Estimates for ideal, clean interfaces

We ran ML-predicted r2SCAN+rVV10 on orthorhombic TiGe2(010)/cubic Ni3Ge(110) and found that its interface separation energy is 3.8 J/m^2.
When trigonal MgBr2(0001)/monoclinic Ga4GeO8(001) is calculated with ML-predicted r2SCAN+rVV10, the interface separation energy is 0.2 J/m^2.
When the Si2N2O(010) (sinoite structure)/Ni(111) interface is calculated with ML-predicted r2SCAN+rVV10 (remark: this method failed its lab check), the work of interfacial separation per unit area is 2.5 J/m^2.
When cubic Ag(100)/tetragonal V3S(100) is calculated with ML-predicted r2SCAN+rVV10, the interface separation energy is 2 J/m^2.
We ran ML-predicted r2SCAN+rVV10 on orthorhombic V2C(110)/cubic Lu2O3(110) (remark: this method failed a lab check: work of separation) and found that its interface separation energy is 2.9 J/m^2.
We ran ML-predicted r2SCAN+rVV10 on cubic MgCu2(111)/hexagonal TaB2(0001) and found that its interface separation energy is 4 J/m^2.
We ran ML-predicted r2SCAN+rVV10 on hexagonal YSi2(10-10)/cubic NdPt2(110) and found that its interface separation energy is 3.2 J/m^2.
We ran ML-predicted r2SCAN+rVV10 on cubic Rb2PbCl6(111)/hexagonal MoTe2(0001) and found that its interface separation energy is 0.3 J/m^2.
When orthorhombic NiB(111)/tetragonal YVO4(110) is calculated with ML-predicted r2SCAN+rVV10 (remark: this method failed a lab check: work of separation), the interface separation energy is 0.9 J/m^2.
We ran ML-predicted r2SCAN+rVV10 on cubic BaTe(100)/orthorhombic CdP2(010) and found that its interface separation energy is 0.6 J/m^2.
When cubic Cr(110)/cubic CdTe(110) is calculated with ML-predicted r2SCAN+rVV10 (remark: this method failed a lab check: work of separation), the interface separation energy is 1.6 J/m^2.
When hexagonal Pd2Si(11-21)/cubic InAs(110) is calculated with ML-predicted r2SCAN+rVV10 (remark: this method failed a lab check: work of separation), the interface separation energy is 1.3 J/m^2.
When tetragonal Mo5Si3(101)/hexagonal WS2(0001) is calculated with ML-predicted r2SCAN+rVV10 (remark: this method failed a lab check: work of separation), the interface separation energy is 1 J/m^2.
When tetragonal ZrH2(101)/orthorhombic IrGe(011) is calculated with ML-predicted r2SCAN+rVV10, the interface separation energy is 2.7 J/m^2.
We ran ML-predicted r2SCAN+rVV10 on hexagonal TaS2(0001)/tetragonal Ba2ZnN2(001) (remark: this method failed a lab check: work of separation) and found that its interface separation energy is 1.2 J/m^2.
We ran ML-predicted r2SCAN+rVV10 on Cmcm Hf3AlN(001) on P63/mmc NiSb(10-11) and found that its interface separation energy is 3.2 J/m^2.
We ran ML-predicted r2SCAN+rVV10 on cubic Ca3BiN(110)/cubic Ge(110) and found that its interface separation energy is 1.4 J/m^2.
We ran ML-predicted r2SCAN+rVV10 on Cmcm BaPd(010) on I-4 BAsO4(100) (remark: this method failed a lab check: work of separation) and found that its interface separation energy is 1 J/m^2.
We ran ML-predicted r2SCAN+rVV10 on I4/mmm SnF4(001) on P-421m BaTe3(001) and found that its interface separation energy is 0.2 J/m^2.
We ran ML-predicted r2SCAN+rVV10 on tetragonal MnIr(110)/cubic K(100) and found that its interface separation energy is 1.3 J/m^2.
When cubic Ni3Si(100)/orthorhombic TiGe2(010) is calculated with ML-predicted r2SCAN+rVV10, the interface separation energy is 3.9 J/m^2.
We ran ML-predicted r2SCAN+rVV10 on P4/nmm AgLaOS(102) on I-42d CdSnAs2(100) and found that its interface separation energy is 0.6 J/m^2.
We ran ML-predicted r2SCAN+rVV10 on hexagonal NbAu2(10-10)/cubic Co(111) and found that its interface separation energy is 4.7 J/m^2.
We ran ML-predicted r2SCAN+rVV10 on cubic V3Ge(111)/monoclinic Sr2Ru3O10(100) and found that its interface separation energy is 3.9 J/m^2.